Surrogate-model predictions

Formula & Symmetry & System & Functional & Remark & Result \\
\hline
gallium antimonide (GaSb) & - & carbon dopant on an antimony site paired with a tin dopant on a gallium site & ML-predicted DFT-HSE06 & - & complex binding energy for Fermi energy at the valence band edge (positive = bound) 0.34 eV \\
monoclinic zirconium dioxide & P2₁/c & manganese dopant on a zirconium site paired with a selenium dopant on an oxygen site & ML-DFT-HSE06 & shallow levels aren't counted & (−/2−) defect level below the bottom of the conduction band 2.11 eV \\
InGaZnO4 & P2/m & Hf on In's site next to Sc on Zn's site, an ordered alloy & surrogate DFT-HSE06 & - & complex binding energy for neutral pair from neutral constituents (positive = bound) -0.12 eV \\
3C-silicon carbide & F4̄3m & fluorine dopant on a carbon site paired with interstitial lithium & estimated DFT-HSE06 & shallow levels aren't counted & (+/0) defect level above the top of the valence band 2.04 eV \\
α-quartz silicon dioxide & P3₂21 & oxygen-site vacancy paired with interstitial copper & estimated DFT-HSE06 & shallow levels aren't counted & (+/0) defect level above the top of the valence band 5.53 eV \\
boron nitride (BN) & F4̄3m & aluminum dopant on a boron site paired with a lithium dopant on a boron site & ML-predicted DFT-HSE06 & - & complex binding energy for Fermi energy at mid-gap (positive = bound) -0.24 eV \\
rutile germania & P4₂/mnm & phosphorus dopant on a germanium site paired with a tellurium dopant on an oxygen site & surrogate DFT-HSE06 & - & complex binding energy for Fermi energy at the conduction band edge (positive = bound) 1.04 eV \\
baddeleyite-type hafnia & - & hafnium antisite on the oxygen site paired with a tungsten dopant on a hafnium site & ML-DFT-HSE06 & - & complex binding energy for (Hf_{O}–W_{Hf})′ formed from Hf_{O}′ + W_{Hf}× (positive = bound) 2.43 eV \\
cubic scandia & Ia3̄ & hafnium dopant on a scandium site paired with a zirconium dopant on a scandium site & estimated DFT-HSE06 & - & complex binding energy for (Hf_{Sc}–Zr_{Sc})•• formed from Hf_{Sc}• + Zr_{Sc}• (positive = bound) -0.17 eV \\
C & Fd-3m & Lu migration by the vacancy mechanism, diamond-cubic, on C's site, paired with a vacancy of C, charge -1 & ML-predicted DFT-r2SCAN & - & migration barrier 8.57 eV \\
wurtzite AlN & P63mc & As on N's site next to interstitial vanadium (V, which isn't a vacancy) & ML-predicted DFT-HSE06 & - & complex binding energy for Fermi energy at the valence band edge (positive = bound) -1.49 eV \\
rutile titania & P4₂/mnm & gallium dopant on a titanium site paired with an indium dopant on a titanium site & estimated DFT-HSE06 & - & complex binding energy for neutral pair from neutral constituents (positive = bound) 0.51 eV \\
gallium(III) nitride (GaN) & - & lanthanum dopant on a gallium site paired with a manganese dopant on a gallium site & ML-predicted DFT-HSE06 & - & complex binding energy for (La_{Ga}–Mn_{Ga})• formed from La_{Ga}× + Mn_{Ga}• (positive = bound) 0.41 eV \\
Y2O3 & Ia-3 & Te migration by the interstitial mechanism, bixbyite, charge +2 & ML-DFT-r2SCAN & - & migration barrier 1.48 eV \\
corundum aluminum oxide & R3̄c & diffusion of aluminum-site tantalum via aluminum vacancies, 3- charge state & estimated DFT-HSE06 & - & migration barrier 2.69 eV \\
silicon (Si) & - & silver substitutional paired with a bismuth substitutional & ML-predicted DFT-HSE06 & shallow levels aren't counted & (0/−) defect level below the bottom of the conduction band 0.4 eV \\
aluminum arsenide (AlAs) & - & nickel dopant on an aluminum site paired with a phosphorus dopant on an aluminum site & ML-estimated DFT-HSE06 & - & complex binding energy for Fermi energy at mid-gap (positive = bound) 0.74 eV \\
ZrSiO4 & I41/amd & Sc on Si's site next to Y on Zr's site & ML-estimated DFT-HSE06 & - & complex binding energy for Fermi energy at the valence band edge (positive = bound) 0.4 eV \\
zinc(II) oxide (ZnO) & - & chlorine dopant on an oxygen site paired with interstitial lithium & estimated DFT-HSE06 & - & complex binding energy for neutral pair from neutral constituents (positive = bound) -0.43 eV \\
gallium(III) arsenide (GaAs) & - & boron dopant on a gallium site paired with interstitial sodium & ML-predicted DFT-HSE06 & - & complex binding energy for (B_{Ga}–Naᵢ)• formed from B_{Ga}× + Naᵢ• (positive = bound) -0.09 eV \\
beta-silicon nitride & - & niobium dopant on a silicon site paired with interstitial vanadium & estimated DFT-HSE06 & shallow levels aren't counted & (2+/+) defect level above the top of the valence band 2.14 eV \\
HfZrO4 & Pc & La on Hf's site next to interstitial Co, an ordered alloy & ML-estimated DFT-HSE06 & shallow levels aren't counted & (3+/2+) defect level above the top of the valence band 0.98 eV \\
zincblende zinc sulphide & - & boron dopant on a zinc site paired with a sulfur antisite on the zinc site & ML-DFT-HSE06 & - & complex binding energy for (B_{Zn}–S_{Zn})× formed from B_{Zn}• + S_{Zn}′ (positive = bound) 0.98 eV \\
hexagonal lanthana & P3̄m1 & diffusion of oxygen-site carbon via oxygen vacancies, 2+ charge state & ML-estimated DFT-HSE06 & - & migration barrier 1.01 eV \\
cassiterite (stannic oxide) & - & beryllium dopant on a tin site paired with a fluorine dopant on an oxygen site & surrogate DFT-HSE06 & - & complex binding energy for (Be_{Sn}–F_{O})•• formed from Be_{Sn}• + F_{O}• (positive = bound) 0.43 eV \\
β-Ga2O3 & C2/m & B on Ga's site next to Ni on Ga's site & ML-predicted DFT-HSE06 & - & complex binding energy for Fermi energy at the conduction band edge (positive = bound) 0.14 eV \\
alpha-beryllia & - & arsenic dopant on an oxygen site paired with a lithium dopant on a beryllium site & ML-predicted DFT-HSE06 & - & complex binding energy for (As_{O}–Li_{Be})• formed from As_{O}•• + Li_{Be}′ (positive = bound) 2.35 eV \\
cubic BAs & F-43m & La on B's site next to Na on B's site & surrogate DFT-HSE06 & - & complex binding energy for (La_{B}–Na_{B})′ formed from La_{B}× + Na_{B}′ (positive = bound) 0.49 eV \\
rhombohedral LAO & - & chlorine dopant on an oxygen site paired with a titanium dopant on a lanthanum site & ML-estimated DFT-HSE06 & shallow levels aren't counted & (2+/+) defect level above the top of the valence band 3.02 eV \\
magnesia (MgO) & - & gallium dopant on a magnesium site paired with an iodine dopant on an oxygen site & estimated DFT-HSE06 & shallow levels aren't counted & (0/2−) defect level above the top of the valence band 6.41 eV \\
YOF & R-3m & Zr migration by the interstitial mechanism, rhombohedral, charge +4 & ML-predicted DFT-r2SCAN & - & migration barrier 2.38 eV \\
copper(I) oxide (Cu₂O) & Pn3̄m & carbon dopant on an oxygen site paired with a gallium dopant on an oxygen site & ML-DFT-HSE06 & shallow levels aren't counted & (−/2−) defect level above the top of the valence band 1.79 eV \\